ML estimates for possibly hypothetical materials:

ML-r2SCAN meta-GGA run on Au4In15LaSn5Sr3 [I4mm, tetragonal] finished: resistivity ρ at 300 K = 53 micro-ohm cm
ML-DFT (PBEsol) run on Fe6Al intermetallic [R-3m, rhombohedral] finished: resistivity ρ at 300 K = 21.4 micro-ohm cm
ML-DFT (PBEsol) run on PtZnAu [P-62m] finished: resistivity ρ at 300 K = 7.4 micro-ohm cm
ML-r2SCAN meta-GGA run on Nb3Y2 intermetallic [P4/mbm, tetragonal] finished: resistivity ρ at 300 K = 102 micro-ohm cm
ML-DFT (PBEsol) run on Sc5HfTi5 intermetallic [C2/m, monoclinic] finished: resistivity ρ at 300 K = 150 micro-ohm cm
ML-PBEsol + SOC run on TiGa2FeRh4 intermetallic [C2/m, monoclinic] finished: resistivity ρ at 300 K = 33.1 micro-ohm cm
ML-r2SCAN meta-GGA run on Sr5Zn intermetallic [F4132, cubic] finished: resistivity ρ at 300 K = 57 micro-ohm cm
ML-r2SCAN meta-GGA run on La2MgGe2 (lanthanum magnesium germanide) [P4/mbm, tetragonal] finished: resistivity ρ at 300 K = 66 micro-ohm cm
ML-DFT (PBEsol) run on Ni3VO5 (nickel vanadium oxide) [P63/mmc, hexagonal] finished: resistivity ρ at 300 K = 66 micro-ohm cm
ML-r2SCAN meta-GGA run on Ti5S4 [I4/m] finished: resistivity ρ at 300 K = 131 micro-ohm cm
ML-PBEsol + SOC run on BaLaPt4Zn2Zr2 [Immm, orthorhombic] finished: resistivity ρ at 300 K = 66 micro-ohm cm
ML-r2SCAN meta-GGA run on Tc4Fe3Ga2 intermetallic [P-1, triclinic] finished: resistivity ρ at 300 K = 93 micro-ohm cm